Compound & Space group & System & Functional & Remark & Result \\
\hline
ZnSb₂Te₄ & P4₂/mbc & - & ML-r²SCAN & - & mean linear thermal expansion at 300 K 15.8 ppm/K \\
MgNb₂O₆ & Pbcn & promethium incorporated on the magnesium sublattice (Pm_Mg) & ML-HSE & further charges may be stable; 4f levels left out & transition level above valence band (+1/0) 4.38 eV \\
single-layer MoSSe (Se side down) on a PtTe electrode & - & - & ML-r2SCAN+rVV10 & - & unrelaxed work of separation 0.34 J/m² \\
BaSr₄Ca₄ & I4/mmm & - & ML-r2SCAN, quasi-harmonic to first order & - & mean linear thermal expansion at 300 K by r2SCAN 19.9 10⁻⁶/K \\